compound, method, remark, static dielectric constant ε0
Ga₃₀.₈Zn₇.₈Ge₂.₅O₅₈.₉ glass, ML-r2SCAN meta-GGA, a learned potential made the glass, 11.3
Si₃₀.₅B₈.₆O₃₄.₇N₂₆.₂ glass, ML-r2SCAN meta-GGA, a learned potential made the glass, 5.29
Y₃₂.₁Hf₆.₆O₆₁.₃ glass, ML-r2SCAN meta-GGA, a learned potential made the glass, 18.9
amorphous Ti42Nb39Zr19 oxide, ML-r2SCAN meta-GGA, a learned potential made the glass, 26.5
Te₂₅.₇Al₈.₂Ta₃.₃O₄₄.₆N₁₈.₂ glass, ML-r2SCAN meta-GGA, a learned potential made the glass, 17.9
amorphous Y49Ga37Cr14 oxide, ML-r2SCAN meta-GGA, a learned potential made the glass, 16.2
Zr₂₆.₁Al₈.₇O₆₅.₂ glass, ML-r2SCAN meta-GGA, a learned potential made the glass, 20.3
"indium-germanium-tellurium-sulfur glass (18 at.% In, 51 at.% Ge, 20 at.% Te and 11 at.% S)", ML-r2SCAN meta-GGA, a learned potential made the glass, 28.8
Hf₁₃.₅Al₁₃.₅Zr₈.₅O₆₄.₄ glass, ML-r2SCAN meta-GGA, a learned potential made the glass, 16.5
Ta₂₀.₉Al₅.₇B₅.₁O₆₈.₄ glass, ML-r2SCAN meta-GGA, a learned potential made the glass, 13.2
Si₂₀.₉B₁₄.₄Al₂.₇O₅₁.₅N₁₀.₆ glass, ML-r2SCAN meta-GGA, a learned potential made the glass, 4.29
"glassy HfO2–Nb2O5 (95.3 mol% HfO2, 4.7 mol% Nb2O5)", ML-r2SCAN meta-GGA, a learned potential made the glass, 19.8
Ca₁₉.₇Al₁₈Si₅.₂O₅₇.₁ glass, ML-r2SCAN meta-GGA, a learned potential made the glass, 9.9
amorphous Ag67Zn23Ga10 oxide, ML-r2SCAN meta-GGA, a learned potential made the glass, 15.9
SbSe₄ glass, ML-r2SCAN meta-GGA, a learned potential made the glass, 16.9
Si₂₈.₂Al₈O₅₄.₉N₈.₉ glass, ML-r2SCAN meta-GGA, a learned potential made the glass, 5.06
Si₁₉.₃Al₈.₃Zr₆.₈B₃.₄O₄₇.₃N₁₄.₉ glass, ML-r2SCAN meta-GGA, a learned potential made the glass, 8.2
Nb₂₁Zr₆.₈Pb₃.₁O₆₉.₁ glass, ML-r2SCAN meta-GGA, a learned potential made the glass, 23.2
amorphous Zn62Sn24Si14 oxide, ML-r2SCAN meta-GGA, a learned potential made the glass, 12.3
Si₂₆.₈Mg₂.₈Sr₂.₈Ge₂.₈O₆₄.₈ glass, ML-r2SCAN meta-GGA, a learned potential made the glass, 5.22
amorphous Zr54Ti46 oxide, ML-r2SCAN meta-GGA, a learned potential made the glass, 26.4
Zr₂₇.₃Ti₆O₆₆.₇ glass, ML-r2SCAN meta-GGA, a learned potential made the glass, 24.8
amorphous Si93Mg7 oxynitride with 12% N, ML-r2SCAN meta-GGA, a learned potential made the glass, 4.68
Zr₃₁.₆Hf₃.₉O₅₁.₆N₁₂.₉ glass, ML-r2SCAN meta-GGA, a learned potential made the glass, 26.4